| Formula | Space group | System | Functional | Remark | Result |
|---|---|---|---|---|---|
| HfTi₂GeO₈ | C2 | O vacancy diffusion, ion charge: -2, path: the easiest | ML-HSE06 on a learned potential's paths | - | diffusion barrier 0.75 eV |
| Ag | P63/mmc | dilute In solute | ML-r²SCAN | - | solution energy referenced to the solute's elemental chemical potential -0.25 eV |
| MgAl₂SiP₄ | Pmc2₁ | Hᵢ center, in the growth limit that most favours this defect | ML-r2SCAN+rVV10 with HSE06 band edges | further charges may be stable | formation energy (EF = Eg/2) 1.65 eV |
| C₁₈H₁₂F₄VN₂O₆ | P-1 | - | ML-r2SCAN+rVV10 | - | CBM effective mass 9.4 m0 |
| PbCuScTe3 | Cmcm | - | ML-r2SCAN+rVV10 | - | hole mass 0.41 m0 |
| RhRu on amorphous ZrO2 | - | - | ML-r²SCAN | a learned potential made the glass | unrelaxed W_sep 1.97 J/m² |
| In-Ga-Sn-O glass (cation ratio In:Ga:Sn = 54:29:17) | - | - | ML-r2SCAN+rVV10 | a learned potential made the glass | Young's modulus 114 GPa |
| Ba₂Pd₃Zn | Pmm2 | - | ML-r²SCAN | - | plasma frequency 3.39 eV |
| trirutile iron(III) tellurate | - | - | ML-r2SCAN, quasi-harmonic to first order | - | αV/3 at 300 K (r2SCAN) 5.7 ×10⁻⁶ K⁻¹ |
| K₃Rh₂IrSe₆ | C2/m | (51-1) surface plane | ML-r2SCAN+rVV10 | - | VBM depth below vacuum 3.96 eV |
| RbPt₂Ge₂ | Fmmm | (012) surface plane | ML-r²SCAN | - | vacuum work function 3.40 eV |
| glassy Co–Hf–Si–B (71 at.% Co, 14 at.% Hf, 10 at.% Si and 5 at.% B) | - | - | ML-r²SCAN | a learned potential made the glass | energy of formation -0.12 eV atom⁻¹ |
| diantimony tritelluride (Sb₂Te₃) | Ia-3 | V_Te center | ML-r2SCAN with HSE06 band edges | further charges may be stable | ε(+/0) − Ev 0.31 eV |
| KCaGaNF | P4/nmm | - | ML-r²SCAN | - | E_f -1.63 eV atom⁻¹ |
| Co(0001)–single-layer Bi₂Te₃ interface | - | - | ML-r2SCAN+rVV10 | - | unrelaxed work of adhesion 1.39 J/m² |
| LuCuOTe | P4/nmm | (102) surface plane, from the bulk band edges | ML-r²SCAN | - | VBM depth below vacuum 4.17 eV |
| RbW₂O₆F | P4/mmm | - | ML-r2SCAN+rVV10 | without LO-TO splitting | ω_max(Γ) 971 cm⁻¹ |
| La₃Al₃₃Cr₃Ir₃Pt | P-6m2 | - | ML-r²SCAN | without LO-TO splitting | ω_max(Γ) 426 cm⁻¹ |
| β-Al0.5Ga1.5O3/β-Al1.5In0.5O3 on β-AlIn0.25Ga0.75O3(001) | - | - | an ML model of a dielectric-dependent hybrid+SOC | this method failed a lab check | electron barrier from the first layer into the second layer 0.40 eV |
| crystalline Pt electrode on SiO₂ | - | - | ML-r²SCAN | a learned potential made the glass; this method failed a lab check | effective work function (EWF) 5.38 eV |
| SiO₂(0001) (quartz type)–Cu(001) interface | - | - | ML-r2SCAN+rVV10 | this method failed a lab check | W_sep 0.32 J/m² |
| LaSn₃ on InP(100) | - | - | ML-r2SCAN with HSE06 band edges | this method failed a lab check | φBn 0.08 eV |
| AuSc₃Al₈ | P3m1 | - | ML-r²SCAN | - | plasma frequency 3.16 eV |
| Zr₀.₉Sc₀.₁O₁.₉₅/Ge interface | - | - | ML-r2SCAN with hybrid band edges | a learned potential made the glass; this method failed a lab check | electron barrier from the semiconductor into the insulator 2.15 eV |